Rough figures, taken from calculations and perturbed at random.

Modelling a WSeS/Mo₀.₅W₀.₅S₂ heterobilayer with approximate r2SCAN+rVV10 with HSE06 band edges, one finds that the Ec(WSeS) - Ec(Mo₀.₅W₀.₅S₂) is 0.11 eV.
Within approximate DFT (r2SCAN), the solute–vacancy binding energy Eb (Eb > 0 for attraction) for diffusion of the Nb_Ru-Va_Ru complex in Ru comes to 0.2 eV.
With approximate hybrid DFT (HSE06), the barrier to long-range migration in three dimensions for diffusion of the Mg_Ga-Va_Ga complex in GaSb (q = -4) (remark: The guest and the vacancy have formal charges of one sign, so they may repel, and be kept together only by the definition; In r2SCAN a form with the empty site further from the guest, or the host further rearranged, lies up to 0.1 eV below the lowest compact form; The r2SCAN search in 128 sites also met a path whose top is at only about 1.6 eV) is about 1.92 eV.
Method: approximate r2SCAN with HSE06 band edges; property: p-type barrier height; structure: 3C-SiC(100) contacted by YPt₃ (remark: this method failed its lab check); value: 1.31 eV.
Entry for diffusion of the Y_Al-Va_Al complex in AlN (q = -3): approximate hybrid DFT (HSE06) energy at the top of the highest solute-atom jump = about 0.09 eV.
Note on an interstitial Br atom at the Si₀.₅Ge₀.₅-on-Si(111) interface (1.95×10¹⁴ atoms/cm²) (remark: another sort of site lies lower; the alloy is an ordered stand-in): impurity energy at the interface relative to the Si interior with approximate DFT (r2SCAN) is about -0.31 eV.
Next is substitutional O on the As site at the In₀.₂₅Ga₀.₇₅As/GaAs(001) interface (0.78×10¹⁴ atoms/cm²), where approximate DFT (r2SCAN) puts the segregation energy E_seg from the In₀.₂₅Ga₀.₇₅As interior at 0.1 eV.
For ZnPS3 on GaS, approximate r2SCAN+rVV10 with HSE06 band edges gives the Ec(ZnPS₃) - Ec(GaS) as 0.3 eV.
Approximate hybrid DFT (HSE06) predicts the association energy (Fermi energy at mid-gap, isolated defects minus complex) for Ga on Si's site next to Sn on Si's site in diamond cubic Si (Fd-3m) to be 0.0 eV.
Approximate HSE06 + spin-orbit coupling predicts the change in n-type Schottky barrier height for P_Ge at the a-Ti₀.₅₀(Si,Ge)0.50/Si₀.₅Ge₀.₅ contact (plane 2, site 3, 2 Ge + 2 Si neighbours, sample 9) to be about -0.2 eV.
The association energy (neutral pair from neutral constituents, isolated defects minus complex) obtained with approximate hybrid DFT (HSE06) for the phosphorus–chlorine complex (PS–ClS) in molybdenite (MoS₂) (P6₃/mmc) is about 0.8 eV.
For PtSSe on PbFI (remark: this method failed a lab check: barrier for holes), the approximate r2SCAN+rVV10 with HSE06 band edges Ev(PbFI) - Ev(PtSSe) is about -1.10 eV.
If approximate r2SCAN+rVV10 with HSE06 band edges is used for an InSe/ZrSe₂ heterobilayer (remark: this method failed a lab check: barrier for holes), the resulting Ev(ZrSe₂) - Ev(InSe) is 0.09 eV.
The metastable (−1/0) acceptor level above the valence band that approximate DFT (r2SCAN) assigns to the lithium–vacancy complex (Liᵢ–Va_Hf) in monoclinic HfO₂ (remark: the host may rearrange around v_Hf–Li_i(0)) is about 0.60 eV.
When the Ga-doped a-Ti₀.₅₀Si₀.₅₀/Si contact (sample 1, dopant on Si site 2 in plane 3, with 4 Si neighbors) is treated with approximate r2SCAN (VASP, unrelaxed, k points: 2), the change in n-type Schottky barrier height is about 0.28 eV.
Using approximate r2SCAN+rVV10 with HSE06 band edges, we find that the Ec(AlP) - Ec(BiAlO₃) for F-43m AlP(110) on R3c BiAlO3(11-20) is 0.09 eV.
For reference, the approximate HSE06 + spin-orbit coupling Ev(In₀.₁₈₇₅Ga₀.₈₁₂₅As₀.₇₅P₀.₂₅) - Ev(GaAs) for the junction between In₀.₁₈₇₅Ga₀.₈₁₂₅As₀.₇₅P₀.₂₅ and GaAs, coherently strained to (001)-oriented GaAs is about -0.02 eV.
If approximate PBE0 is used for the vacancy–nitrogen complex (VAl–NO) in α-Al₂O₃ (remark: N_O–v_Al can rearrange into a lower defect), the resulting (−3/−1) transition level above the valence band is about 3.0 eV.
